A fitted model's guesses for possibly hypothetical materials

Ga4O(PO4)2 (P2_1/c) was studied in ML-r²SCAN+U, where its CBM effective mass equals 0.84 m_0.

Within ML-r²SCAN+U, ZnV2O4 (Cm) is found to have a CBM effective mass of 12.7 m_0.

LaBi2Te4I (P63mc) was studied in ML-r²SCAN, where its CBM effective mass equals 0.35 m_0.

FrLiThS3 (P21) was studied in ML-r²SCAN+rVV10, where its CBM effective mass equals 1.19 m_0.

Within ML-r²SCAN, CuInHfSe3 (P2_1/m) is found to have a CBM effective mass of 0.62 m_0.

Li5Mn2CuTe3O13 (P-1) was studied in ML-r²SCAN, where its CBM effective mass equals 2.8 m_0.

Within ML-r²SCAN, Bi2NiO4 (C2/m) is found to have a CBM effective mass of 0.52 m_0.

CaPbIn2O6 (R3) was studied in ML-r²SCAN, where its CBM effective mass equals 0.28 m_0.

Within ML-r²SCAN+rVV10, (Cl3)(IrF6) (P63/m) is found to have a CBM effective mass of 11.2 m_0.

Cs4Cd2PbSn (R3m) was studied in ML-r²SCAN, where its CBM effective mass equals 0.56 m_0.

Within ML-r²SCAN, SrLaGaTiO6 (R3) is found to have a CBM effective mass of 3.6 m_0.

Within ML-r²SCAN+U, CaMgCr4F18 (P2/c) is found to have a CBM effective mass of 24.1 m_0.

Ba4Ga9AgSe18 (I41/a) was studied in ML-r²SCAN, where its CBM effective mass equals 0.31 m_0.

Cs2ZnMnF6 (Fm-3m) was studied in ML-r²SCAN+U, where its CBM effective mass equals 0.46 m_0.

Within ML-r²SCAN+U+rVV10, Mn2H9CN3Cl (P-1) is found to have a CBM effective mass of 1.08 m_0.

Tl3Cd2I7 (Pbam) was studied in ML-r²SCAN+rVV10, where its CBM effective mass equals 0.47 m_0.